Output of a DFT surrogate for possibly hypothetical materials (not calculations)

Calculations on two-layer ThTaSe$_{4}$ with ML-r2SCAN+rVV10 (remark: this method failed a lab check) yield an interfacial work of separation of 0.30 J/m2. With ML-r2SCAN+rVV10, we obtain for two-layer Ta$_{2}$PdTe$_{6}$ (remark: this method failed a lab check) an interfacial work of separation of 0.35 J/m2. Calculations on bilayer AgPH2O2 with ML-r2SCAN+rVV10 (remark: this method failed a lab check) yield an interfacial work of separation of 0.23 J/m2. Calculations on two-layer TcTe$_{2}$ with ML-r2SCAN+rVV10 (remark: this method failed a lab check) yield an interfacial work of separation of 0.33 J/m2. Calculations on two-layer Ta$_{2}$PtS$_{6}$ with ML-r2SCAN+rVV10 (remark: this method failed a lab check) yield an interfacial work of separation of 0.34 J/m2. With ML-r2SCAN+rVV10, we obtain for bilayer CdBr2 (remark: this method failed a lab check) an interfacial work of separation of 0.18 J/m2. With ML-r2SCAN+rVV10, we obtain for bilayer NiS2 (remark: this method failed a lab check) an interfacial work of separation of 0.45 J/m2. With ML-r2SCAN+rVV10, we obtain for two-layer CrSbS$_{4}$ (remark: this method failed a lab check) an interfacial work of separation of 0.27 J/m2. With ML-r2SCAN+rVV10, we obtain for bilayer P2O3 (remark: this method failed a lab check) an interfacial work of separation of 0.21 J/m2. With ML-r2SCAN+rVV10, we obtain for bilayer HgCdAsCl (remark: this method failed a lab check) an interfacial work of separation of 0.37 J/m2. Calculations on two-layer Lu$_{2}$CCl$_{2}$ with ML-r2SCAN+rVV10 (remark: this method failed a lab check) yield an interfacial work of separation of 0.24 J/m2. With ML-r2SCAN+rVV10, we obtain for two-layer YSe$_{2}$ (remark: this method failed a lab check) an interfacial work of separation of 0.35 J/m2.